Bi(0001)/1L-PbI$_2$ by ML-r²SCAN+rVV10 with HSE06 band edges (remark: this method failed a lab check) → electron barrier -0.1 eV
W2AuAl3 (P63/mmc), (10-12) surface by ML-r²SCAN → surface energy 2.0 J/m²
InRuSbO$_6$ (P6$_3$/mmc) by ML-r²SCANh → electronic permittivity 5.3
(101) SrRh$_4$Sn$_6$ surface (I$\bar{4}$2m) by ML-r²SCAN → surface energy 1.1 J/m²